Output of a DFT surrogate for known or invented materials (not simulated directly)

ML-RPBE gives the monoclinic Ba2PdAu2 (10-1) surface (C2/m) an adsorption energy of S by RPBE of -1.74 eV.
ML-DFT-r2SCAN predicts that the orthorhombic Sr2WN3 (110) surface (Cmce) has an adsorption energy of O by r2SCAN of -1.67 eV.
an ML model of the study of adsorption in HSE06+D4 (starting from r2SCAN's structures) gives the (110) surface of Ba10Sr3La2Y3Sn2Se20 (P4mm) an adsorption energy of NH3 by HSE06+D4 of -0.97 eV.
ML-DFT-r2SCAN gives the rhombohedral Zr3Al2 (01-12) surface (R-3c) an adsorption energy of CH3 by r2SCAN of -0.36 eV.
ML-RPBE predicts that the (112) surface of Li2Ta2SiB (Cm) has an adsorption energy of H by RPBE of -0.91 eV.
an ML model of the study of adsorption in HSE06 (starting from r2SCAN's structures) gives the cubic Cu13CrSi3S16 (210) surface (P-43n) an adsorption energy of H by HSE06 of -0.64 eV.
an ML model of the study of adsorption in HSE06 (starting from r2SCAN's structures) predicts that the (01-12) surface of In8Ga8Sb7As7N2 (P-3m1) has an adsorption energy of O by HSE06 of 0.70 eV.
ML-DFT-r2SCAN gives the cubic Ba3Ta6GeN4 (100) surface (Pm-3m) an adsorption energy of F by r2SCAN of -2.76 eV.